These calculated values have been blurred a little, so none is exact

monoclinic HfO2 (P21/c), La on Hf's site next to interstitial Li
functional: approximate HSE06
remark: the host may rearrange around La_Hf(+1)
complex binding energy (positive means attraction) for (La(Hf)–Li(i))^{2+} formed from La(Hf)^{+} + Li(i)^{+}: -0.1 eV